Task: estimate the ML-HSE06 with spin–orbit coupling result for the Al0.5625In0.4375Sb/In0.0625Ga0.9375As0.3125Sb0.6875 interface on AlSb(110) (remark: this method failed a lab check).
Answer: barrier height for electrons going from In0.4375Al0.5625Sb to In0.0625Ga0.9375As0.3125Sb0.6875 -0.92 eV

Q: What does ML-r2SCAN+rVV10 with HSE06 band edges give for SrHfO3(001) grown on GaBO3(10-14)?
A: The barrier height for holes going from SrHfO3 to GaBO3 is 0.55 eV.

Q: What does ML-r2SCAN with hybrid band edges, after melting in r2SCAN give for a-Y2O3 deposited on Si (remark: this method failed a lab check)?
A: The conduction-band offset ΔE_c (Y2O3 relative to Si) is 1.56 eV.

Task: estimate the ML-r2SCAN+rVV10 result for amorphous In19Ga10Se17S54 (at.%) (remark: a learned potential made the glass).
Answer: modulus of elasticity in tension 29.1 GPa

Q: What does ML-DFT-r2SCAN give for triclinic LuOsPd (#2)?
A: The mean linear CTE at 300 K is 8.4 ppm/K.

Q: What does ML-r2SCAN+D3 give for amorphous Te45Sb4Si51 (remark: a learned potential made the glass)?
A: The formation energy per atom is 0.01 eV/atom.

Q: What does ML-r2SCAN+rVV10 give for Si10H6OAs2 (P212121)?
A: The E_f is -0.17 eV/atom.

Q: What does ML-DFT-HSE06 give for the point defect Pd_Ba in trigonal Ba5Ta4S15 (#164) (remark: further charges may be stable)?
A: The (0/−) charge transition level above the VBM is 0.91 eV.